Surrogate-model predictions for possibly hypothetical materials

| compound | symmetry | theory | strongest IR peak position [cm-1] |
|---|---|---|---|
| ordered Hg0.5Zn0.5O | R-3m | ML-r2SCAN meta-GGA | 538 |
| AlP2O6 | P-31m | ML-r²SCAN+U and HSE06 | 848 |
| HgCaO2 | C2/m | ML-r2SCAN meta-GGA | 496 |
| Sr3GeO5 | I4/mcm | ML-r2SCAN meta-GGA | 616 |